Estimates, from a fitted model

Columns: ML-estimated melting point [K]; ML-estimated formation enthalpy [eV/atom]; ML-estimated thermal conductivity [W/(m K)]; ML-estimated rigidity modulus [GPa]; ML-estimated highest Raman-active frequency [cm⁻¹]
PtSe, 1500, -0.32, 11.3, 27.2, 275
ZrLa2, 1300, -0.04, 8.8, 17.9, 141
Cs2HgIrSe4, 1000, -0.75, 0.58, 10.2, 251
YNb2, 1800, 0.00, 13.3, 23.6, 226
GdCoO2, 2000, -2.55, 4.91, 50, 564
Y3AgTiF14, 1000, -3.81, 1.31, 27.6, 652
Ca0.82Sr0.18F2, 1500, -4.24, 4.32, 39.8, 374
HgH2, 300, 0.26, 2.90, 7.6, 1646